Fm-3m HfN(100) on Fddd Sc2Se3(001) by ML-r2SCAN+rVV10 (remark: this method failed a lab check) → interfacial work of separation 1.27 J m⁻²
tetragonal Rb2HgO2(001)/cubic ZnAl2O4(100), lattice match 2 by ML-r2SCAN+rVV10 (remark: this method failed a lab check) → interfacial work of separation 1.05 J m⁻²
P-3m1 ZrSe2(0001) on I4/mmm Pt2Si(112) by ML-r2SCAN+rVV10 (remark: this method failed a lab check) → interfacial work of separation 0.76 J m⁻²
hexagonal InN(11-20)/cubic KMgF3(100) by ML-r2SCAN+rVV10 (remark: this method failed a lab check) → interfacial work of separation 1.03 J m⁻²
MoSi2-type OsAl2(101)/cuprite Cu2O(110) by ML-r2SCAN+rVV10 (remark: this method failed a lab check) → interfacial work of separation 3.24 J m⁻²
tetragonal CuInSe2(101)/orthorhombic Ca2SnO4(010) by ML-r2SCAN+rVV10 (remark: this method failed a lab check) → interfacial work of separation 1.09 J m⁻²
monoclinic Al2O3(100)/orthorhombic GeAsSe(001) by ML-r2SCAN+rVV10 (remark: this method failed a lab check) → interfacial work of separation 0.33 J m⁻²
Fd-3m CoAl2O4(100) on R-3c Al2O3(01-12) by ML-r2SCAN+rVV10 (remark: this method failed a lab check) → interfacial work of separation 2.62 J m⁻²
rhombohedral LiPb(01-12)/tetragonal AgGaS2(101) by ML-r2SCAN+rVV10 (remark: this method failed a lab check) → interfacial work of separation 0.98 J m⁻²
P63/mmc AuSn(0001) on Pnnm CrB4(101) by ML-r2SCAN+rVV10 (remark: this method failed a lab check) → interfacial work of separation 2.13 J m⁻²
CsCl-type NdCd(100)/rock-salt MgO(100) by ML-r2SCAN+rVV10 (remark: this method failed a lab check) → interfacial work of separation 0.71 J m⁻²
TiSi2(021) [Cmcm]/cubic InP(110) by ML-r2SCAN+rVV10 (remark: this method failed a lab check) → interfacial work of separation 1.23 J m⁻²
F-43m BAs(110) on Fm-3m HfO2(110) by ML-r2SCAN+rVV10 (remark: this method failed a lab check) → interfacial work of separation 1.29 J m⁻²
hexagonal AuSn(0001)/cubic BaO(100) by ML-r2SCAN+rVV10 (remark: this method failed a lab check) → interfacial work of separation 0.97 J m⁻²
tetragonal BiOBr(001)/orthorhombic Ta3N5(110) by ML-r2SCAN+rVV10 (remark: this method failed a lab check) → interfacial work of separation 0.36 J m⁻²
bcc Cs(110)/rhombohedral Bi(0001) by ML-r2SCAN+rVV10 (remark: this method failed a lab check) → interfacial work of separation 0.57 J m⁻²